# Neural-network predictions for known or invented materials (not first-principles results)

crystal, space group, system, method, surface energy [J/m²]
Zn₆BiIO₈F₈, P2/m, (101) slab, ML-r2SCAN+rVV10, 0.75
Ru₄B₃, C2/c, (11-1) slab, ML-r²SCAN, 2.52
Ag₁₅Pt, P-6m2, (11-20) slab, ML-GGA-PBEsol, 1.14
Ca2Nb3C4, C2/m, (31-2) surface, ML-r²SCAN, 1.22
Pt₅Se₄, I4/m, (001) slab, ML-r²SCAN, 0.54
V₃O₁₀As, P-4m2, (112) slab, ML-r2SCAN+rVV10, 0.62
ordered LiI₀.₂Cl₀.₈, R-3m, (01-12) slab, ML-r2SCAN+rVV10, 0.29
CuPt₂Ba, R3m, (11-20) slab, ML-r²SCAN, 1.11
Be₂₄C₉N₄, P-3m1, (0001) slab, ML-GGA-PBEsol, 1.25
Au₁₀Cr₂Zn₂₁Pd₃, Pmmm, (001) slab, ML-r²SCAN, 0.95
Bi₂Cu₄O, P1, (011) slab, ML-r2SCAN+rVV10, 0.66
Cs16LiMgV8Cr6H48, Fm-3m, (111) surface, ML-r2SCAN+rVV10, 0.38
Cs3TeF, Pm-3m, (110) surface, ML-r2SCAN+rVV10, 0.30
As₂Te₃, Pnma, (100) slab, ML-r2SCAN+rVV10, 0.20
LuSb₂SeRu₄, P4/mmm, (110) slab, ML-r²SCAN, 1.07
Al₄Y₂Sr₂O₁₁, Cm, (001) slab, ML-r²SCAN, 1.37
GdN, F-43m, (110) slab, ML-r2SCAN+rVV10, 1.55
AuMgYO₃, Cm, (111) slab, ML-r²SCAN, 0.97
BiRu₄Hf₂Sc, I4/mmm, (312) slab, ML-r2SCAN+rVV10, 2.41
GaInRh₅, P4/mmm, (112) slab, ML-r²SCAN, 1.60
Bi₄Cd₃Pd₃, P4/m, (110) slab, ML-r²SCAN, 0.54
ordered Na₁.₅Li₀.₅CO₃, C2/m, (10-1) slab, ML-r²SCAN, 0.41
BNb₂C₂HS, P-3m1, (01-13) slab, ML-r²SCAN, 1.01
Zr₅Si₃N, P6₃/mcm, (10-10) slab, ML-r²SCAN, 1.99